Surrogate-model predictions

ML-estimated hybrid DFT (HSE06) run on 3C-silicon carbide, Naᵢ–Ga_C pair (remark: shallow levels aren't counted) finished: transition level above valence band (+2/+1) = 0.22 eV
ML-predicted hybrid DFT (HSE06) run on o-hafnium oxide (Pca2₁), Te_O–Mg_Hf pair finished: binding energy (positive if they attract) (between neutral defects) = 3.68 eV